Ag1 Hf1 S4 Sb1 [Imma, No. 74]
functional: ML-r2SCAN
hole mass: 0.5 m_e

Br1 Cl1 O5 W2 [C2/m, No. 12]
functional: ML-r2SCAN
mean lattice thermal conductivity with one isotope of each element at 300 K by the Boltzmann equation in r2SCAN: 4 W/(m K)

amorphous Si77Sr14Cu9 oxynitride with 23% N
functional: ML-r2SCAN+rVV10
remark: a learned potential made the glass
density: 3.0 g/cm³

Hg1 Mo3 O18 Te1 Y4 [P2/c, No. 13], (121̄) surface plane
functional: ML-r2SCAN
ionization energy: 6.7 eV

Co2 Si3 Te3 [R3̄, No. 148]
functional: ML-HSEsol
static dielectric constant: 23

Al1 Cr4 V1 [I4/mmm, No. 139]
functional: ML-r2SCAN
plasma frequency: 2.7 eV

Mo(110)/YF₃(010)
functional: ML-r2SCAN+rVV10
remark: this method failed a lab check
work of separation: 0.6 J/m²

Cs1 Gd1 K1 Lu1 O4 [Pmma, No. 51], (110) surface plane
functional: ML-r2SCAN+rVV10
ionization energy: 3.1 eV

Mg₂Au deposited on O-terminated diamond(111)
functional: ML-r2SCAN
interface energy: -5.1 J/m²

Br6 Rb1 Sn1 Ti1 [C2, No. 5]
functional: ML-r2SCAN+U+rVV10
estimated band gap: 1.6 eV

hexagonal TaB₂(0001) deposited on kagome CoSn(0001)
functional: ML-r2SCAN+rVV10
remark: this method failed a lab check
work of separation: 5.1 J/m²

C₂₆H₂₂N₄O₄ [P1̄, No. 2]
functional: ML-r2SCAN+rVV10
mean electron effective mass: 6 m_e

Ni(001) on Na2O(111) (antifluorite structure)
functional: ML-r2SCAN+rVV10
remark: this method failed a lab check
work of separation: 0.6 J/m²

amorphous As22Ge16Te62
functional: ML-r2SCAN+rVV10
remark: a learned potential made the glass
Young's modulus: 20 GPa

amorphous silicon aluminum boron strontium oxynitride (Al/(Si+Al+B+Sr) = 0.15, B/(Si+Al+B+Sr) = 0.14, Sr/(Si+Al+B+Sr) = 0.13, N/(N+O) = 0.51)
functional: ML-r2SCAN+rVV10
remark: a learned potential made the glass
Young's modulus: 122 GPa

Ac2Pr9Mg3Ga2N14 [P2/c], neutral N vacancy, N-rich
functional: ML-r2SCAN+rVV10
formation energy: 2.4 eV

Ag1 Ca2 O6 Os1 [R3, No. 146]
functional: ML-r2SCAN
plasma frequency: 0.6 eV

As1 S1 Se2 [P1, No. 1]
functional: ML-r2SCAN
hole mass: 1.6 m_e

body-centered tetragonal In, dilute Ag impurity
functional: ML-r2SCAN
heat of solution from its element: 0.3 eV

In1 O6 Sr2 V1 [Pn3̄, No. 201]
functional: ML-r2SCAN
electronic permittivity: 5.4

Re2 S11 Sc4 [P4₂/n, No. 86]
functional: ML-r2SCAN
hole mass: 2.7 m_e

Au1 Rh2 V2 [P4/mbm, No. 127]
functional: ML-r2SCAN
plasma frequency: 2.9 eV

two-layer Ta₂PtSe₆ slab
functional: ML-r2SCAN+rVV10
remark: this method failed a lab check
work of separation: 0.34 J/m²

AlLaO3 [P21/c], temperature: 300
functional: ML-r2SCAN
mean lattice thermal conductivity with one isotope of each element at 300 K by the Boltzmann equation in r2SCAN: 2.8 W/(m K)